Estimated by a model fitted to DFT

[ML-estimated r2SCAN+rVV10] Pmmn Ag3Sn(100) on P4/mbm Hf3Si2(111): work of separation = 2.7 J/m²
[ML-estimated r2SCAN+rVV10] Fe(110) on TaC(110) (rock salt structure) (remark: this method has passed no lab check, and failed one on pairs that react): work of separation = 4.7 J/m²
[ML-estimated r2SCAN+rVV10] Pd2Si(0001) deposited on Ho2O2Se(0001) (remark: this method failed a lab check: work of separation): work of separation = 1.5 J/m²
[ML-estimated r2SCAN+rVV10] Sb2Te(0001) deposited on LuMg(100): work of separation = 2.8 J/m²
[ML-estimated r2SCAN+rVV10] hexagonal CdSe(10-10) deposited on Na2PtO2(001): work of separation = 0.5 J/m²
[ML-estimated r2SCAN+rVV10] TaSb2(20-1) deposited on TlF(100) (remark: this method failed a lab check: work of separation): work of separation = 0.4 J/m²
[ML-estimated r2SCAN+rVV10] Te(10-10) deposited on CuBSe2(110): work of separation = 0.3 J/m²
[ML-estimated r2SCAN+rVV10] TaN(10−11) (ε-TaN structure)–Ni(001) interface (remark: this method has passed no lab check, and failed one on pairs that react): work of separation = 3.8 J/m²
[ML-estimated r2SCAN+rVV10] Cu2GeTe3(121) deposited on MgF2(101) (remark: this method failed a lab check: work of separation): work of separation = 0.3 J/m²
[ML-estimated r2SCAN+rVV10] Rb2PtCl6(111) deposited on CdBr2(0001) [4H polytype]: work of separation = 0.2 J/m²
[ML-estimated r2SCAN+rVV10] Cmcm VB(001) on Cmcm Pd3Te2(010): work of separation = 3.4 J/m²
[ML-estimated r2SCAN+rVV10] KBiS2(10-14) deposited on KLuS2(10-14): work of separation = 0.9 J/m²
[ML-estimated r2SCAN+rVV10] Hf5Ge3(10-10) deposited on AuZn(110): work of separation = 3.6 J/m²
[ML-estimated r2SCAN+rVV10] Ni3S2(01-12) deposited on Nb(110): work of separation = 3.7 J/m²
[ML-estimated r2SCAN+rVV10] Cu3Au(110) deposited on cubic BN(110) (remark: this method failed a lab check: work of separation): work of separation = 1.7 J/m²
[ML-estimated r2SCAN+rVV10] P-6m2 MoC(11-20) on P63/mmc Lu(10-10): work of separation = 3.8 J/m²
[ML-estimated r2SCAN+rVV10] TiN(001) on LaGaO3(010) (orthorhombic perovskite structure) (remark: this method failed a lab check: a work of adhesion's change between two substrates): work of separation = 3 J/m²
[ML-estimated r2SCAN+rVV10] AlTi4N3(0001) deposited on Ga2AsP(112) [zincblende (110)] (remark: this method failed a lab check: work of separation): work of separation = 3.2 J/m²
[ML-estimated r2SCAN+rVV10] Pt2Ge3(100) deposited on Sr2Nb5O9(001): work of separation = 1.5 J/m²
[ML-estimated r2SCAN+rVV10] Zn2SnO4(100) [spinel (110)] deposited on SiC(110) [F-43m]: work of separation = 2.9 J/m²
[ML-estimated r2SCAN+rVV10] Fm-3m Ba2MgWO6(111) on P63/mmc WS2(0001): work of separation = 0.6 J/m²
[ML-estimated r2SCAN+rVV10] TaN(10-10) [P-62m] deposited on Ba3V2O8(0001) (remark: this method failed a lab check: work of separation): work of separation = 2.3 J/m²
[ML-estimated r2SCAN+rVV10] t-ZrO2(100) deposited on Na3OCl(110): work of separation = 1.7 J/m²
[ML-estimated r2SCAN+rVV10] W2B(101) deposited on BaS(100) (remark: this method failed a lab check: work of separation): work of separation = 1.5 J/m²